Estimated by a model fitted to DFT

formula & theory & remark & work of separation [J/m²] \\
\hline
osmium(101̄1) [P6₃/mmc] covered by iridium monosilicide (101) [Pnma] & estimated r2SCAN+rVV10 & - & 5 \\
P4/mmm TiAl(110) on R-3m Pt3Te4(0001) & estimated r2SCAN+rVV10 & - & 1.5 \\
osmium(0001)/cobalt monosilicide (001) interface & estimated r2SCAN+rVV10 & this method has passed no lab check, and failed one on pairs that react & 4.3 \\
TbMg(100) [Pm3̄m] covered by iron(110) [Im3̄m] & estimated r2SCAN+rVV10 & - & 3.1 \\
P2/c ScNbO4(010) on Fd-3m Y2Ti2O7(100) & estimated r2SCAN+rVV10 & - & 1.5 \\
thulium(0001) [P6₃/mmc] covered by Nb₂B₃(010) [Cmcm] & estimated r2SCAN+rVV10 & - & 3.5 \\
sodium oxide (111) [Fm3̄m] covered by trivanadium silicide (111) [Pm3̄n] & estimated r2SCAN+rVV10 & this method failed a lab check: work of separation & 1.9 \\
barium titanate (100) [Amm2] covered by cobalt(II,III) oxide (100) [Fd3̄m] & estimated r2SCAN+rVV10 & - & 2.4 \\
chromium dioxide (100) [P4₂/mnm] covered by Hf₃Ge₂(100) [P4/mbm] & estimated r2SCAN+rVV10 & - & 3.8 \\
nickel monoaluminide (110)/sodium tantalate (001) interface & estimated r2SCAN+rVV10 & this method failed a lab check: a work of adhesion's change between two substrates & 1.1 \\
AuSn(0001) [P6₃/mmc] covered by YNi₂(111) [Fd3̄m] & estimated r2SCAN+rVV10 & - & 3.5 \\
calcium chloride (010) [Pnnm] covered by palladium(100) [Fm3̄m] & estimated r2SCAN+rVV10 & this method failed a lab check: work of separation & 0.8 \\
silica(100) [P4₁2₁2] covered by vanadium monoboride (010) [Cmcm] & estimated r2SCAN+rVV10 & this method failed a lab check: work of separation & 3.1 \\
SmSI(0001) [R3̄m] covered by Ni₃Sn₄(201̄) [C2/m] & estimated r2SCAN+rVV10 & this method failed a lab check: work of separation & 0.4 \\
molybdenum ditelluride (0001) [P6₃/mmc] covered by lithium iodide (100) [Fm3̄m] & estimated r2SCAN+rVV10 & - & 0.2 \\
Pt₂Si₃(0001) [P6₃/mmc] covered by YbIn(110) [Pm3̄m] & estimated r2SCAN+rVV10 & - & 2.7 \\
Im-3m Nb(110) on R-3 CaSnO3(10-14) & estimated r2SCAN+rVV10 & this method failed a lab check: work of separation & 2.8 \\
osmium(0001) [P6₃/mmc] covered by PdGa(110) [P2₁3] & estimated r2SCAN+rVV10 & - & 3.8 \\
rubidium hexachlorotellurate (111) [Fm3̄m] covered by RbHoS₂(0001) [R3̄m] & estimated r2SCAN+rVV10 & - & 0.2 \\
Pm-3n Nb3Te(111) on P63/mmc Co(0001) & estimated r2SCAN+rVV10 & - & 3.5 \\
P42/mnm MoO2(001) on P4/mbm YB4(001) & estimated r2SCAN+rVV10 & - & 3.6 \\
Ho₂O₂Se(0001) [P3̄m1] covered by nickel disilicide (111) [Fm3̄m] & estimated r2SCAN+rVV10 & this method failed a lab check: work of separation & 2 \\
LaRu₂(100) [Fd3̄m] covered by NbPd₃(001) [I4/mmm] & estimated r2SCAN+rVV10 & - & 4.4 \\
niobium(110) [Im3̄m] covered by Pd₄Se(100) [P4̄2₁c] & estimated r2SCAN+rVV10 & - & 4.7 \\